Learned estimates of DFT results for materials that may not exist:

When the As2O6U (11-1) surface (C2/m, No. 12) (from the bulk band edges) is calculated with ML-HSE06, the ionization potential (IP) is 7.33 eV.

When the FeHMo2O14Pb4Sc2 (11-3) surface (P21/c, No. 14) (from the bulk band edges) is calculated with ML-HSE06, the ionization potential (IP) is 6.43 eV.